Estimated by a model fitted to DFT

| Formula | Space group | System | Method | Remark | Result |
|---|---|---|---|---|---|
| Ir | Fm-3m | F migration by the interstitial mechanism, fcc | surrogate r2SCAN | - | diffusion barrier 1.23 eV |
| sinoite (Si2N2O) | - | interstitial Be next to interstitial C | surrogate HSE06 | shallow levels aren't counted | +3/+2 charge-state transition energy above the VBM 0.13 eV |
| monoclinic HfO2 | - | interstitial Fe next to interstitial Fe | ML-HSE06 | - | binding energy (positive if they attract) (Fe_i(0) + Fe_i(+1) → Fe_i–Fe_i(+1)) 0.41 eV |
| SiC | F-43m | vacancy-mediated Cl diffusion, 3C, on Si's site, paired with a vacancy of Si, charge 0 | surrogate HSE06 | - | migration barrier 4.81 eV |
| zinc-blende BAs | - | complex of a Be_B substitution and strontium on the boron site | ML-HSE06 | - | complex binding energy with E_F at the valence band's top 0.79 eV |
| corundum (Al2O3) | - | interstitial F next to interstitial Li | surrogate HSE06 | shallow levels aren't counted | location of ε(0/-2) above the valence band edge 8.02 eV |
| diamond cubic Si | - | interstitial N next to interstitial Ni | ML-predicted HSE06 | shallow levels aren't counted | ε(+1/0) above the valence band maximum 0.5 eV |
| ZnS | F-43m | interstitial W atom in charge state +3, zinc-blende | ML-estimated HSE06 | - | migration enthalpy 1.39 eV |
| CdTe | F-43m | O hopping via vacancies, zinc-blende, on Te's site, paired with a vacancy of Te, charge -2 | estimated r2SCAN | - | rate-limiting migration barrier 1.78 eV |
| baddeleyite (ZrO2) | - | indium on the zirconium site next to tin in place of one zirconium atom | estimated HSE06 | shallow levels aren't counted | E(-1/-3) − E_VBM 4.33 eV |
| HfZrO4 | Pc | As on Hf's site next to Y on Zr's site, an ordered alloy | estimated HSE06 | - | defect-pair binding energy for As_Hf(-3) + Y_Zr(-1) → As_Hf–Y_Zr(-4) -0.18 eV |
| alpha-quartz SiO2 | P3221 | nearest-neighbour pair of the Cr_i defect and an extra F atom between lattice sites | estimated HSE06 | - | binding energy evaluated at mid-gap 1.58 eV |
| rutile TiO2 | P42/mnm | Te_O-Be_i pair | ML-HSE06 | shallow levels aren't counted | transition level above valence band (+4/+2) 1.35 eV |
| cubic Y2O3 | Ia-3 | Ba-on-Y substitution next to one W atom in place of a host Y atom | estimated HSE06 | shallow levels aren't counted | thermodynamic charge transition level (-1/-2) from the valence band 5.4 eV |
| wurtzite AlN | P63mc | germanium atom occupying an aluminum site paired with an extra, interstitial cobalt atom | estimated HSE06 | - | stabilization energy of the pair in Ge_Al(+1) + Co_i(+1) → Ge_Al–Co_i(+2) -0.63 eV |
| wurtzite GaN | - | complex of La at a Ga site and O replacing a N atom | surrogate HSE06 | - | complex binding energy, La_Ga(0) + O_N(+1) → La_Ga–O_N(+1) 0.56 eV |
| rutile SnO2 | - | single F interstitial next to the Si-on-Sn substitution | estimated HSE06 | shallow levels aren't counted | E_C − ε(+1/0) 2.33 eV |
| zircon (ZrSiO4) | - | Zr vacancy adjacent to the Be-on-Zr substitution | estimated HSE06 | - | stabilization energy of the pair in Be_Zr(-2) + v_Zr(-2) → Be_Zr–v_Zr(-4) -0.17 eV |
| In0.5Ga0.5As, with In and Ga in alternate (001) planes (the real alloy is mostly random) | - | Sc on Ga's site next to interstitial Na | ML-predicted HSE06 | - | defect-pair binding energy for Sc_Ga(0) + Na_i(+1) → Sc_Ga–Na_i(+1) 0.09 eV |
| C | Fd-3m | Cr_i defect next to As occupying one C site | ML-HSE06 | shallow levels aren't counted | transition level below conduction band (+3/+2) 4.65 eV |
| β-Si3N4 | P63/m | P replacing a N atom beside Na substituting for Si | ML-estimated HSE06 | - | Fermi-level-dependent binding energy at the conduction band's bottom -0.59 eV |
| HfSiO4 | - | +1 state of Mn in interstitial configuration, zircon-type | ML-r2SCAN | - | diffusion barrier 0.51 eV |
| rock-salt MgO | - | Sn_Mg-Zn_Mg pair | estimated HSE06 | - | binding energy associated with Sn_Mg(+2) + Zn_Mg(+1) → Sn_Mg–Zn_Mg(+3) -0.69 eV |
| zinc-blende GaAs | F-43m | Li_Ga-Nb_Ga complex | ML-HSE06 | shallow levels aren't counted | location of ε(-1/-2) above the valence band edge 1.3 eV |